Surrogate-model predictions

surrogate r²SCAN+rVV10 gives tetragonal InBi(102) on orthorhombic Pd3S(001) a separation work of 2.01 J m-2. surrogate r²SCAN+rVV10 predicts that Fm-3m InTe(100) on I4/mmm Y2BiO2(001) has a separation work of 1.98 J m-2. surrogate r²SCAN+rVV10 predicts that orthorhombic CoAsS(120) on rhombohedral SrCN2(11-20) has a separation work of 0.74 J m-2. surrogate r²SCAN+rVV10 predicts that hexagonal Nb2GaC(0001) on cubic Fe4N(111) has a separation work of 5.19 J m-2. surrogate r²SCAN+rVV10 gives trigonal Li2ZrF6(10-10) on tetragonal AuI(001) a separation work of 0.17 J m-2. surrogate r²SCAN+rVV10 predicts that trigonal TiSe2(0001) on hexagonal WC(10-10) has a separation work of 0.42 J m-2. surrogate r²SCAN+rVV10 predicts that tetragonal TaAs(001) on orthorhombic P2O5(100) (remark: this method failed a lab check: work of separation) has a separation work of 0.7 J m-2. surrogate r²SCAN+rVV10 predicts that hexagonal SrPd5(0001) on cubic Au(111) has a separation work of 2.78 J m-2. surrogate r²SCAN+rVV10 gives rhombohedral RbLaO2(10-14) on orthorhombic LaLuO3(100) a separation work of 0.91 J m-2. surrogate r²SCAN+rVV10 predicts that the Zr-ended SrZrO3(101)/Nb(110) interface (remark: this method failed a lab check: a work of adhesion's change between two substrates) has an ideal work of separation (W_sep) of 1.79 J m-2. surrogate r²SCAN+rVV10 gives cubic Mo(110) on orthorhombic SnS(100) (remark: this method failed a lab check: work of separation) a separation work of 2.22 J m-2. surrogate r²SCAN+rVV10 gives hexagonal ZnO(11-20) on rhombohedral CaPtF6(01-12) a separation work of 0.96 J m-2. surrogate r²SCAN+rVV10 predicts that tetragonal TiAlN2(001) [rock salt (100)] on hexagonal Ti3Al(0001) has a separation work of 3.03 J m-2. surrogate r²SCAN+rVV10 predicts that cubic Na(111) on cubic YPd3(111) has a separation work of 1.51 J m-2. surrogate r²SCAN+rVV10 gives the rutile-structured GeO2(101)/Tl(0001) interface (remark: this method failed a lab check: a work of adhesion's change between two substrates) an ideal work of separation (W_sep) of 0.84 J m-2. surrogate r²SCAN+rVV10 predicts that rhombohedral Fe2O3(01-12) on cubic Cu3TaS4(110) has a separation work of 0.59 J m-2. surrogate r²SCAN+rVV10 predicts that P63/mmc Ru(0001) on Pnma ZrGe(110) has a separation work of 3.48 J m-2. surrogate r²SCAN+rVV10 predicts that cubic CoSi(110) on hexagonal Ru(10-10) has a separation work of 4.49 J m-2. surrogate r²SCAN+rVV10 gives monoclinic Co2Al9(001) on tetragonal CdSiAs2(101) (remark: this method failed a lab check: work of separation) a separation work of 1.24 J m-2. surrogate r²SCAN+rVV10 predicts that orthorhombic LaYO3(100) on rhombohedral ScBO3(10-11) has a separation work of 1.23 J m-2. surrogate r²SCAN+rVV10 predicts that orthorhombic Cr3C2(001) on tetragonal Ag2ZnSnS4(001) (remark: this method failed a lab check: work of separation) has a separation work of 2.72 J m-2. surrogate r²SCAN+rVV10 predicts that orthorhombic NiB(010) on cubic Al(111) has a separation work of 2.48 J m-2. surrogate r²SCAN+rVV10 predicts that cubic VTc(100) on tetragonal Ir3Si(001) has a separation work of 6.08 J m-2. surrogate r²SCAN+rVV10 gives cubic Na(100) on cubic LiZnP(110) (remark: this method failed a lab check: work of separation) a separation work of 0.55 J m-2. surrogate r²SCAN+rVV10 predicts that rhombohedral Bi(0001) on hexagonal MoP(10-10) has a separation work of 0.83 J m-2. surrogate r²SCAN+rVV10 predicts that Pnma Co2Si(001) on C2/m BaBiO3(111) (remark: this method failed a lab check: work of separation) has a separation work of 2.99 J m-2. surrogate r²SCAN+rVV10 gives TiSi2(001) (Fddd) on tetragonal LaCuOSe(101) (remark: this method failed a lab check: work of separation) a separation work of 1.48 J m-2. surrogate r²SCAN+rVV10 predicts that I4/mmm Sr4As2O(101) on P-3m1 CaCd2Sb2(10-11) has a separation work of 1.21 J m-2. surrogate r²SCAN+rVV10 gives R-3m CuRhO2(10-14) on Fd-3m ZnFe2O4(111) a separation work of 1.65 J m-2. surrogate r²SCAN+rVV10 predicts that trigonal Co2AlSi2(11-20) on cubic NiSi2(110) has a separation work of 2.94 J m-2. surrogate r²SCAN+rVV10 predicts that trigonal Nd2O3(0001) on trigonal Nd2O2Se(0001) has a separation work of 2.29 J m-2. surrogate r²SCAN+rVV10 predicts that hexagonal TaSi2(0001) on cubic Ti3AlC(100) has a separation work of 4.13 J m-2.